# Properties predicted by machine learning for known or invented materials (not first-principles results)

compound & symmetry & system & method & remark & transition level above valence band (0/-1) [eV] \\
\hline
TaMg2N3 & C2/m, no. 12 & Li substitutional on Mg & ML-DD-RSH-CAM & further charges may be stable & 0.00 \\